C13H12ClF3O2 (P21, No. 4) by ML-r²SCAN+rVV10 → mean electron mass 7.3 electron masses
Ga7Ti8RuF48 (P-1) by ML-r²SCAN+U → mean electron mass 15.1 electron masses
CaCrF5 (P21/c, No. 14) by ML-r²SCAN+U → mean electron mass 3.0 electron masses
Pb2SeS (P21/m) by ML-r²SCAN+rVV10 → mean electron mass 0.232 electron masses
HgY4Sb4Te (R3m) by ML-r²SCAN, without spin-orbit coupling, over all directions → mean electron mass 0.33 electron masses
Ag2HgO2 (Pmmn) by ML-r²SCAN → mean electron mass 0.71 electron masses
NaSr3SbO6 (R-3c, No. 167) by ML-r²SCAN → mean electron mass 0.41 electron masses
FrCs2RbBe2Cl8 (P21/m, No. 11) by ML-r²SCAN+rVV10 → mean electron mass 0.41 electron masses
BaSrCa5S7 (P-3m1, No. 164) by ML-r²SCAN+rVV10 → mean electron mass 0.49 electron masses
RbCa3Cl7 (Amm2, No. 38) by ML-r²SCAN+rVV10 → mean electron mass 0.66 electron masses
AsH4HfRaF7 (Pmna, No. 53) by ML-r²SCAN → mean electron mass 7.8 electron masses
BaScON (C2, No. 5) by ML-HSE06 with spin-orbit coupling where it matters, over all directions → mean electron mass 0.70 electron masses
Ba3InP3 (Pnma) by ML-r²SCAN+rVV10 → mean electron mass 0.45 electron masses
Co3(AsO4)2 (I-42d, No. 122) by ML-r²SCAN+U → mean electron mass 0.42 electron masses
Na6Mo2S7ClF3 (P3m1, No. 156) by ML-r²SCAN → mean electron mass 2.03 electron masses
Bi14Te13S8 (R-3, No. 148) by ML-r²SCAN → mean electron mass 0.219 electron masses